Rough figures, taken from calculations and perturbed at random

S substituting for O neighboring Ta substituting for Hf in monoclinic hafnium dioxide was studied in approximate HSE06 (remark: S_O–Ta_Hf(+5) may not be converged; the host may rearrange around S_O–Ta_Hf(+5); a level of S_O–Ta_Hf may be missing), where its association energy for S_{O}^4+ + Ta_{Hf}^+ → (S_{O}-Ta_{Hf})^5+ (> 0 is attractive) equals -1.15 eV.
Br migration by the interstitial mechanism in SiC [F-43m] (3C, charge -1) was studied in approximate r2SCAN (remark: The final single points moved r2SCAN's barrier by -0.14 eV, so it depends on the k-points, or on which electronic state a run finds), where its 3D migration barrier equals 0.75 eV.